Learned estimates of DFT results for known or invented materials (not first-principles results).

Crystal  Space group  Method  Remark  Highest-frequency Γ mode without LO–TO splitting [cm^-1]
BaSiBO4F  P21/c, No. 14  ML-r2SCAN  without LO-TO splitting  1239